Properties predicted by machine learning for real and hypothetical materials (not simulated directly).

We ran ML-r²SCAN+rVV10 on C20H31N8O11Fe3Zn2 (P1, triclinic) and found that its predicted V(∂Eg^dir/∂V) is 0.18 eV. We ran ML-DFT-r2SCAN on Sr4Li4InAs2P3 (P-1, triclinic) (temperature: 300 K) and found that its κL is 1.74 W/(m K). When La2IrGe (P21/m, monoclinic) is calculated with ML-DFT-r2SCAN, the absorption cross section per unit volume of a small sphere in water from 700 to 1350 nm is 6.22 μm²/μm³. When C5H16Cl2O9P2Ga (P-1, triclinic) is calculated with ML-r²SCAN+rVV10, the Young's modulus of elasticity is 23.3 GPa. When Ba9LiUP2S9 (Cm, monoclinic) is calculated with ML-r²SCAN+rVV10 and PBEsol+U, the wavenumber of the most intense infrared band is 190 cm^-1. When CsCaPtGe3 (Fmmm, orthorhombic) is calculated with ML-DFT-r2SCAN, the interband part of Im ε(ω) at a photon energy of 2 eV is 10.8. When BaCu2SnTe4 (P3121) is calculated with ML-DFT-r2SCAN, the RI is 3.51. We ran ML-r²SCAN+rVV10 on In2GeTe (F-43m, cubic) (temperature: 300 K) and found that its CV is 1.23 MJ/(m³ K). We ran ML-DFT-r2SCAN on Sr23MgSn4O32 (Cmmm, orthorhombic) and found that its E(VB) − E(VB−1) is 0.002 eV. When a film of RbNdSe2(10-14) on tetragonal HfO2(001) is calculated with ML-r²SCAN+rVV10 with HSE06 band edges (remark: 4f levels left out), the Ec(RbNdSe2) - Ec(HfO2) is -0.61 eV. When Nb3Cr5B2 (P4/mbm) is calculated with ML-DFT-r2SCAN, the spectral width of the hyperbolic regime is 0.000 eV. We ran ML-r²SCAN+rVV10 with HSE06 band edges on a film of ZnPtF6(01-12) on Ba3MgNb2O9(01-11) and found that its Ec(ZnPtF6) - Ec(Ba3MgNb2O9) is -1.55 eV.